Estimated by a model fitted to DFT

Compound, Method, Remark, Work of interfacial separation [J m⁻²]
LiPb (10-11) (R-3m) on Mg2PN3 (100) (Cmc2_1), ML-predicted r2SCAN+rVV10, this method failed a lab check: work of separation, 1.55
MnIr (110) (P4/mmm) on YSi2 (103) (I4_1/amd), ML-predicted r2SCAN+rVV10, -, 4.03
Ru (0001) (P6_3/mmc) on SiS2 (100) (Ibam), ML-predicted r2SCAN+rVV10, this method failed a lab check: work of separation, 2.07
Ta2N (10-10) (P-31m) on Ti2AlN (0001) (P6_3/mmc), ML-predicted r2SCAN+rVV10, -, 4.5
TmAu (111) (Pm-3m) on TiSi2 (010) (Fddd), ML-predicted r2SCAN+rVV10, -, 3.12
Cd2GeAs4 (100) (Pnma) on RbSmO2 (0001) (R-3m), ML-predicted r2SCAN+rVV10, -, 0.44
Na2PtO2 (011) (Immm) on CsCuO (100) (Cmcm), ML-predicted r2SCAN+rVV10, -, 0.47
MoSi2 (101) (I4/mmm) on BaNb4O6 (001) (P4/mmm), ML-predicted r2SCAN+rVV10, -, 1.52